Values estimated by a neural network for materials that may not exist (not first-principles results).

ML-r2SCAN meta-GGA run on Pd in Fm-3m, dilute W solute finished: enthalpy of solution from the pure element = -0.84 eV
ML-r2SCAN meta-GGA run on tantalum in Im-3m, no. 229, dilute Te dopant finished: enthalpy of solution from the pure element = 0.18 eV